Calculated results with some random noise added

[approximate r²SCAN] InGaZnO4 (space group P2/m), B migration by the interstitial mechanism, ordered crystalline, charge +3: migration barrier (along [0 1 0]) = 1.55 eV
[approximate r²SCAN] tetragonal tin monoxide, lanthanum diffusing interstitially, triply positive (remark: In r2SCAN a form with the displaced host atom further from the guest, or the host further rearranged, lies up to 0.3 eV below the lowest compact form): migration barrier (within the (0 0 1) plane) = 1.25 eV
[approximate r²SCAN] wurtzite beryllium oxide, platinum diffusing interstitially, doubly positive: migration barrier (in all three dimensions) = 1.32 eV
[approximate r²SCAN] orthorhombic disilicon dinitride oxide, hafnium diffusing interstitially, doubly positive, unpaired electrons: 2: migration barrier (along [0 0 1]) = 0.64 eV